Surrogate-model predictions for real and hypothetical materials (not simulated directly):

PbTiO₃/CaₓPb₁₋ₓSnO₃ (x = 0.5) heterojunction on a (001) SrTiO₃ substrate | an ML model of a dielectric-dependent hybrid + spin-orbit coupling (remark: this method failed a lab check) | hole barrier from the first layer into the second 0.30 eV
Co₃Ga/a-HfO₂ interface | ML-r2SCAN (remark: a learned potential made the glass; this method failed a lab check) | effective work function 4.15 eV
ordered AgIn₀.₅Al₀.₅Se₂ in I4̄, point defect N_{Se} | ML-HSE06 (remark: further charges may be stable) | transition level above valence band (0/-1) 0.25 eV
TiPt in Pmma, (111) surface | ML-r2SCAN | work function 4.12 eV
SbGd₂O₄F in P6̄2c, at a temperature of 300 K | ML-r2SCAN | isotopically pure lattice thermal conductivity 2.12 W/(m K)
PGaV2O8 in P-1 | ML-r²SCAN+U (remark: without LO-TO splitting) | highest zone-center phonon 1042 cm⁻¹
Ti₄Zn₆Ga₂Au₅ intermetallic in P3̄m1 | ML-r2SCAN | formation energy -0.32 eV per atom
Si2HgH14C2N2F4 in P-3m1 | ML-r²SCAN+D4 | shear modulus 6.4 GPa
Tm₅NiPb₃ intermetallic in P6₃/mcm | ML-r2SCAN | shear modulus 37.7 GPa
KLiCdSiTe4 in I-4, (100) surface | ML-r²SCAN+rVV10 | ionization energy 5.54 eV
LaₓY₁₋ₓScO₃ (x = 0.5)/Ba₀.₅Sr₀.₅Hf₀.₂₅Ti₀.₇₅O₃ heterojunction on a (001) SrTiO₃ substrate | an ML model of a dielectric-dependent hybrid + spin-orbit coupling (remark: this method failed a lab check) | electron barrier from the first layer into the second -2.83 eV
Y₄PdSr intermetallic in F4̄3m, (100) surface plane | ML-r2SCAN | surface energy 0.89 J/m²
ZnLi₂SrNa₂Te₂Se₂ in P2₁/c | ML-QSGW | predicted band gap 3.94 eV
Hf₃Al/a-HfO₂ interface, with 7 O/nm² at the interface | ML-r2SCAN (remark: a learned potential made the glass; this method failed a lab check) | effective work function 3.52 eV
lutetium bismuth osmium oxide (Lu₃Bi₂Os₂O₁₂) in C2/m | ML-r2SCAN | shear modulus 84 GPa
1L-BiOCl supported on ZrTe₂ | ML-r²SCAN+rVV10 | unrelaxed work of separation 0.21 J/m²